ML estimates for possibly hypothetical materials (not calculations):

W with H in solid solution (900 K) by ML-r2SCAN meta-GGA → Gibbs energy of GB segregation -1.4 eV
Ga in Au at 600 K by ML-r2SCAN meta-GGA → Gibbs energy of GB segregation -0.3 eV
Rh in Pd at 600 K by ML-r2SCAN meta-GGA → Gibbs energy of GB segregation -0.1 eV
Rh with Li in solid solution (500 K) by ML-r2SCAN meta-GGA → Gibbs energy of GB segregation -0.3 eV
Se in Au at 600 K by ML-r2SCAN meta-GGA → Gibbs energy of GB segregation -0.5 eV
Ir with F in solid solution (550 K) by ML-r2SCAN meta-GGA → Gibbs energy of GB segregation -1.6 eV
Ag with In in solid solution (500 K) by ML-r2SCAN meta-GGA → Gibbs energy of GB segregation -0.1 eV
Rh with Bi in solid solution (400 K) by ML-r2SCAN meta-GGA → Gibbs energy of GB segregation -1.0 eV
Al with S in solid solution (850 K) by ML-r2SCAN meta-GGA → Gibbs energy of GB segregation -1.0 eV
N in Al at 400 K by ML-r2SCAN meta-GGA → Gibbs energy of GB segregation -0.4 eV
Al with C in solid solution (800 K) by ML-r2SCAN meta-GGA → Gibbs energy of GB segregation -0.5 eV
Hf in Ni at 900 K by ML-r2SCAN meta-GGA → Gibbs energy of GB segregation -0.9 eV